ML estimates (not first-principles results).

| formula | symmetry | method | result |
|---|---|---|---|
| HgAg₂GeSe₄ | I4̄2m, No. 121 | ML-r2SCAN meta-GGA | mean linear thermal expansion at 300 K 6 ppm/K |
| Ti₅Ge₂Ru₈In₂Si₃ | C2/m, No. 12 | ML-r2SCAN+rVV10, quasi-harmonic to first order | mean linear thermal expansion at 300 K by r2SCAN 7 10⁻⁶/K |
| Zr4InC2As | P-6m2 | ML-r2SCAN, quasi-harmonic to first order | mean linear thermal expansion at 300 K by r2SCAN 7 10⁻⁶/K |
| Hf₆C₃N₂O | Fmmm, No. 69 | ML-r2SCAN+rVV10, quasi-harmonic to first order | mean linear thermal expansion at 300 K by r2SCAN 6 10⁻⁶/K |
| TaMo3Au2B2 | P3m1 | ML-r2SCAN, quasi-harmonic to first order | mean linear thermal expansion at 300 K by r2SCAN 8 10⁻⁶/K |
| Au₂Ir₅Ti₆ | Cmcm, No. 63 | ML-r2SCAN, quasi-harmonic to first order | mean linear thermal expansion at 300 K by r2SCAN 9 10⁻⁶/K |
| CoYC₂ | Amm2, No. 38 | ML-r2SCAN, quasi-harmonic to first order | mean linear thermal expansion at 300 K by r2SCAN 7 10⁻⁶/K |
| LiSbS₂ | R3̄m, No. 166 | ML-r2SCAN+rVV10, quasi-harmonic to first order | mean linear thermal expansion at 300 K by r2SCAN 29 10⁻⁶/K |
| Co₇Zr₄Ge₆ | Im3̄m, No. 229 | ML-r2SCAN meta-GGA | mean linear thermal expansion at 300 K 10 ppm/K |
| CrRh₂Ge | Fm3̄m, No. 225 | ML-r2SCAN, quasi-harmonic to first order | mean linear thermal expansion at 300 K by r2SCAN 11 10⁻⁶/K |
| In₄Ti₃ | Immm, No. 71 | ML-r2SCAN meta-GGA | mean linear thermal expansion at 300 K 13 ppm/K |
| Ta3B4 | Immm | ML-r2SCAN, quasi-harmonic to first order | mean linear thermal expansion at 300 K by r2SCAN 5 10⁻⁶/K |
| Y20Ga14Co2Ru21 | P-6m2 | ML-r2SCAN, quasi-harmonic to first order | mean linear thermal expansion at 300 K by r2SCAN 10 10⁻⁶/K |
| CuRuNbMg | F4̄3m, No. 216 | ML-r2SCAN, quasi-harmonic to first order | mean linear thermal expansion at 300 K by r2SCAN 10 10⁻⁶/K |
| Ag2BeSnTe4 | P-1 | ML-r2SCAN, quasi-harmonic to first order | mean linear thermal expansion at 300 K by r2SCAN 9 10⁻⁶/K |
| Ga₁₆SiSb₁₅ | I4̄3m, No. 217 | ML-r2SCAN, quasi-harmonic to first order | mean linear thermal expansion at 300 K by r2SCAN 7 10⁻⁶/K |